* Hf₇AlVSn₇C₄ (Im3̄): ML-r²SCAN ΔHf -0.5 eV/atom
* RaSr₂TiO₅ (P4/ncc): ML-r²SCAN ΔHf -3.2 eV/atom
* Sc₁₂Si₃Sb (Pmmm): ML-PBEsol ΔHf -0.5 eV/atom
* SrSc₅In₆NiPd₂ (P4/mmm): ML-r²SCAN ΔHf -0.6 eV/atom
* FeGa₂Ge (P4₂nm): ML-r²SCAN ΔHf 0.0 eV/atom
* MgHg(SeO₄)₂ (C2/m): ML-r²SCAN ΔHf -1.1 eV/atom
* K₄HF₃ (Pm3̄m): ML-r²SCAN ΔHf -2.3 eV/atom
* ZnAs₂ (P4₁2₁2): ML-r²SCAN ΔHf -0.2 eV/atom